Surrogate-model predictions

- hexagonal La2O3 (P-3m1), Zr on La's site next to interstitial N: estimated HSE06 binding energy (positive if they attract) (Fermi level at the conduction band's bottom) 0.6 eV
- 2H-tungsten(IV) selenide, lutetium–carbon defect pair (Lu_W–C_W): ML-estimated HSE06 (remark: shallow levels aren't counted) transition level above valence band (+1/0) 0.08 eV
- TiO2 (P42/mnm), Be migration by the vacancy mechanism, rutile, on Ti's site, paired with a vacancy of Ti, charge -6: ML-predicted r²SCAN migration barrier 1.42 eV
- β-Ga2O3 (C2/m), Ca on Ga's site next to interstitial F: ML-estimated HSE06 binding energy (positive if they attract) (Fermi level at mid-gap) 0.27 eV